Machine-learning estimates for known or invented materials (not first-principles results).

Within ML-HSE06, HgMnVCaO₄ [P2/m] is found to have a net magnetic moment μ of 0.00 μB per atom. Cu₃VS₄ (110)/lanthanum fluorosulfide (001), fit 3 was studied in ML-r2SCAN+rVV10, where its dipole potential step across the interface equals -0.2 eV.